compound & space group & theory & ε$_{∞}$ \\
\hline
OsC$_{3}$O$_{3}$Cl$_{2}$ & P3$_{1}$ & ML-DFT (r2SCAN) & 2.93 \\
NiIn$_{4}$YbBaO$_{11}$ & P2/m & ML-hybrid DFT (HSE06) & 4.77 \\
MoHf$_{4}$Ba$_{3}$N$_{9}$ & P1 & ML-DFT (r2SCAN) & 8.1 \\
CeBa$_{2}$SbO$_{6}$ & C2/m & ML-r²SCAN+U and HSE06 & 3.83 \\